Output of a DFT surrogate for materials that may not exist (not calculations)

Within ML-r2SCAN meta-GGA, Sc3SbS3 in R3c is found to have a shear modulus G of 41.0 GPa.
Within ML-r2SCAN meta-GGA, Sc18Te2Pd2RhAu8 in P3m1 is found to have an estimated energy band gap of 0.00 eV.
Within ML-r2SCAN with hybrid band edges, a-Ta2O5 on 1L-WS2 (remark: a learned potential made the glass; this method failed a lab check) is found to have an electron tunneling barrier of 0.65 eV.
SrRhZnIn in R3m was studied in ML-DFT-LDA, where its estimated energy band gap equals 0.00 eV.
the In0.1875Ga0.8125As–InAs heterointerface on GaAs0.9375P0.0625(001) was studied in ML-HSE06 with spin–orbit coupling (remark: this method failed a lab check), where its valence-band offset (first layer minus the second layer) equals -0.27 eV.
A praseodymium-for-tin substitution in MgSnAsP in I2_12_12_1 was studied in an ML model of the study of a defect (r2SCAN+rVV10, against HSE06's band edges) (remark: further charges may be stable), where its energy of formation of the defect with the Fermi energy at the gap centre, in the growth limit that favours it equals 2.45 eV.
K2Cd2O3 in P2_1 (T/K = 300) was studied in ML-r2SCAN meta-GGA, where its isotope-pure lattice thermal conductivity (LTC) equals 1.13 W/(m K).
Within ML-r2SCAN meta-GGA, the PtGa2/InAlAs2(001) interface is found to have an interfacial energy of 0.79 J m⁻².